This document contains no calculations or measurements, only machine-learned estimates of what each named method would give. Some random noise has been added.

We report the ML-estimated r2SCAN minimum segregation energy (interface minus semiconductor interior, at the most favourable site) for a single Ga atom replacing Si located at the SiGe(001)/Rh (fcc) boundary (remark: an idealized interface) as about -0.28 eV.
With ML-estimated r2SCAN, the segregation energy for the Sc_i defect at the interface of Sc3Si5 on SiGe(001) (remark: an idealized interface) is about -2.67 eV.
The bulk-to-interface segregation energy that ML-estimated r2SCAN assigns to interstitial Cl at the interface between Zr3Si2 (U3Si2 type) and Ge(110) (remark: an idealized interface) is -2.9 eV.
In the ML-estimated r2SCAN description of a single Ga atom replacing Si at the interface that SiGe3(001) forms with amorphous Tm0.7Al0.3O0.91N0.39 (remark: an idealized interface; a learned potential made the glass), the segregation energy (best interface site versus semiconductor bulk, negative values favour pile-up) is about 0.1 eV.
For the segregation energy per atom (most stable interface position minus a position inside the semiconductor) of a substitutional N atom at the plane of contact between HfB2 and Si(001) (remark: an idealized interface), ML-estimated r2SCAN yields -3.5 eV.
If you need the bulk-to-interface segregation energy for Si substituting for Ge placed at the Yb (fcc)-on-Ge(111) interface (remark: an idealized interface), ML-estimated r2SCAN gives about 0.18 eV.
For the bulk-to-interface segregation energy for the Zn/Si(110) interface with interstitial O (remark: an idealized interface), the ML-estimated r2SCAN value is about -0.32 eV.
ML-estimated r2SCAN segregation energy (negative when the best interface site is more stable than a site inside the semiconductor) for N occupying one Si site at the interface of HfRu on Si(001) (remark: an idealized interface): -2.0 eV.
The short answer is that the ML-estimated r2SCAN bulk-to-interface segregation energy for substitutional As located at the Si(111)/Zr boundary (remark: an idealized interface) is -1.18 eV.
ML-estimated r2SCAN predicts the solute segregation energy (energy with the dopant at its preferred interface site less that with it in the semiconductor) for Na at an interstitial site at the Lu5Si3/Si(001) interface (remark: an idealized interface) to be -1.7 eV.
